- Hf-Ga compound HfGa$_{3}$ (Pmmn): ML-r2SCAN minimum unscreened plasma energy over polarizations 4.04 eV
- NbFe$_{2}$BiO$_{7}$ (niobium iron bismuth oxide) (Pmn2$_{1}$): ML-r²SCAN+U energy distance to the next-lowest conduction band with the same spin orientation 0.00 eV